Estimates, from a fitted model

# ML-estimated cell parameter a [nm]
PtNi8 (I4/mmm): 0.519
Zn11Sb8Ir18 (P4/mbm): 0.569
BeKAs (P4/nmm): 0.406
YInAg2Te4 (I-4): 0.77
Ca2AsF (I41/amd): 0.451
PrFe0.3Ru0.7AsO (P4/nmm): 0.407
V2P0.64S0.36C (P63/mmc): 0.314
Sn2Al4CoSm (R-3m): 0.440
Pt2Sr2K2O7 (P-3): 0.69
Fe0.1Re0.9 (P63/mmc): 0.507
SrSnTeO6 (P312): 0.529
ZrP2Al (Fm-3m): 0.451
Cr2.1Ga0.9O4 (Fd-3m): 0.80
BaBPS5 (P3221): 0.87
Hf0.2Ti1.8AlC0.408N0.392 (P63/mmc): 0.333
PtNi3Si6 (R-3m): 0.376